Rough figures, taken from calculations and perturbed at random.

In this work, the segregation energy E_seg from the Si0.5Ge0.5 interior for Cu as an interstitial at the interface of Si0.5Ge0.5 on Si(111) (0.65×10¹⁴ per cm²) (remark: another sort of site lies lower; the alloy is an ordered stand-in) at the approximate r2SCAN level is -0.27 eV.
In the case of the O interstitial at the interface between Si0.5Ge0.5 and the Si(001) substrate (1.69×10¹⁴ per cm²) (remark: the alloy is an ordered stand-in), the segregation energy E_seg from the Si0.5Ge0.5 interior from approximate r2SCAN is 0.05 eV.
For a system consisting of Mg in place of Al or In at the interface of In0.5Al0.5As on InP(001) (1.43×10¹⁴ per cm²), the approximate HSE06 segregation energy E_seg from the In0.5Al0.5As interior is 0.0 eV.
Property: ΔE_seg (bulk Si → interface); system: Cu as an interstitial at the interface of Si0.5Ge0.5 on Si(110) (1.19×10¹⁴ per cm²) (remark: the alloy is an ordered stand-in); approximate HSE06 value: -0.01 eV.
The approximate r2SCAN segregation energy E_seg from the AlAs interior for H_i at the AlAs/GaAs(001) heterointerface (1.56×10¹⁴ per cm²) (remark: a nearly equal site gives another shift) is 0.0 eV.
The approximate HSE06 functional places the segregation energy E_seg from the GaAs interior for In in place of Al or Ga at the interface of AlAs on GaAs(001) (1.56×10¹⁴ per cm²) at -0.04 eV.
Estimated segregation energy E_seg from the Si0.75Ge0.25 interior for Sb substituting for Ge or Si at the Si0.75Ge0.25/Si(001) heterointerface (0.84×10¹⁴ per cm²) (remark: the alloy is an ordered stand-in) (approximate r2SCAN): about 0.03 eV.
For the segregation energy E_seg from the In0.5Ga0.5P interior of F_i at the In0.5Al0.5P/In0.5Ga0.5P(001) heterointerface (1.55×10¹⁴ per cm²), approximate HSE06 yields about -0.66 eV.
The segregation energy E_seg from the AlN interior that approximate HSE06 assigns to cadmium sitting on aluminum or gallium sites where the AlN layer meets the underlying GaN(0001) (2.85×10¹⁴ per cm²) is -0.13 eV.
The table lists the approximate r2SCAN ΔE_seg (bulk Ge → interface) for P_Ge or P_Si at the Si0.5Ge0.5/Ge(001) heterointerface (1.55×10¹⁴ per cm²) (remark: the alloy is an ordered stand-in) as about -0.2 eV.
Here the segregation energy E_seg from the In0.5Al0.5As interior for selenium occupying the arsenic site at the boundary between the In0.5Al0.5As layer and the underlying In0.5Ga0.5As(001) (1.44×10¹⁴ per cm²) is given by approximate r2SCAN as about -0.14 eV.
The table lists the approximate r2SCAN segregation energy E_seg from the In0.5Al0.5As interior for Si replacing Al, Ga or In at the interface of In0.5Al0.5As grown on (001) In0.5Ga0.5As (0.72×10¹⁴ per cm²) as about -0.32 eV.
We report the approximate r2SCAN segregation energy E_seg from the In0.5Ga0.5As interior for tellurium occupying the arsenic site at the boundary between the In0.5Al0.5As layer and the underlying In0.5Ga0.5As(001) (0.72×10¹⁴ per cm²) as 0.10 eV.
